Estimates for ideal, clean interfaces

At the ML-estimated r2SCAN+rVV10 level, GeS (100) covered by MgF<sub>2</sub> (100) shows a work of separation of 0.28 J/m².

According to ML-estimated r2SCAN+rVV10, HfSe<sub>3</sub> (001) covered by Si<sub>3</sub>Ge (110) [diamond structure (100)] has a work of separation of 0.4 J/m².

According to ML-estimated r2SCAN+rVV10, RuP<sub>2</sub> (101) covered by monoclinic Ga<sub>2</sub>O<sub>3</sub> (100) has a work of separation of 0.81 J/m².

At the ML-estimated r2SCAN+rVV10 level, F-43m AlAs(111)A on P-3m1 AgScSe2(0001) shows a work of separation of 1.32 J/m².

At the ML-estimated r2SCAN+rVV10 level, ScSe (100) covered by Pt (110) shows a work of separation of 3.25 J/m².

According to ML-estimated r2SCAN+rVV10, Fe (100) covered by Au (110) has a work of separation of 3.52 J/m².

According to ML-estimated r2SCAN+rVV10, Sc<sub>2</sub>Te<sub>3</sub> (001) covered by cubic CuI (110) has a work of separation of 0.78 J/m².

At the ML-estimated r2SCAN+rVV10 level, WSi<sub>2</sub> (001) covered by Ta (100) shows a work of separation of 5.07 J/m².

According to ML-estimated r2SCAN+rVV10, Cr<sub>5</sub>B<sub>3</sub> (112) covered by PdHg (110) has a work of separation of 2.91 J/m².

According to ML-estimated r2SCAN+rVV10, RbTmO<sub>2</sub> (0001) covered by PtSi (101) (remark: this method failed a lab check: work of separation) has a work of separation of 0.45 J/m².

According to ML-estimated r2SCAN+rVV10, Zr<sub>2</sub>InN (0001) covered by YSe (100) has a work of separation of 1.86 J/m².

According to ML-estimated r2SCAN+rVV10, CuSe<sub>2</sub> (010) covered by Cu<sub>3</sub>Au (111) has a work of separation of 1.22 J/m².

At the ML-estimated r2SCAN+rVV10 level, MgTiO<sub>3</sub> (0001) covered by OsP<sub>2</sub> (010) shows a work of separation of 0.46 J/m².

At the ML-estimated r2SCAN+rVV10 level, B (10-11) covered by SrSn (010) (remark: this method failed a lab check: work of separation) shows a work of separation of 1.71 J/m².

At the ML-estimated r2SCAN+rVV10 level, a film of Pd (111) on BaWO<sub>4</sub> (101) (remark: this method failed a lab check: a work of adhesion's change between two substrates) shows a work of separation of 0.66 J/m².

According to ML-estimated r2SCAN+rVV10, Pm-3m Ni3Si(110) on Im-3m Ta(100) has a work of separation of 5.89 J/m².

According to ML-estimated r2SCAN+rVV10, a film of Pt (111) on Ta<sub>2</sub>Si (112) (remark: this method has passed no lab check, and failed one on pairs that react) has a work of separation of 4.86 J/m².

At the ML-estimated r2SCAN+rVV10 level, VB<sub>2</sub> (10-12) covered by Hf<sub>2</sub>Si (001) shows a work of separation of 4.72 J/m².

At the ML-estimated r2SCAN+rVV10 level, Mn<sub>2</sub>Au (001) covered by NbAs (001) shows a work of separation of 4.65 J/m².

According to ML-estimated r2SCAN+rVV10, Pm-3m Sr3SnO(110) on Pbca HfO2(011) (remark: this method failed a lab check: work of separation) has a work of separation of 1.41 J/m².

According to ML-estimated r2SCAN+rVV10, TaSe<sub>3</sub> (10-1) covered by Sc<sub>3</sub>InN (111) has a work of separation of 1.83 J/m².

At the ML-estimated r2SCAN+rVV10 level, Pnnm Pd2B(010) on Im-3m Fe(100) shows a work of separation of 3.78 J/m².

According to ML-estimated r2SCAN+rVV10, a film of Y (0001) on IrO<sub>2</sub> (110) (remark: this method has passed no lab check, and failed one on pairs that react) has a work of separation of 5.93 J/m².

At the ML-estimated r2SCAN+rVV10 level, WSi<sub>2</sub> (101) covered by Mo<sub>2</sub>N (100) shows a work of separation of 3.19 J/m².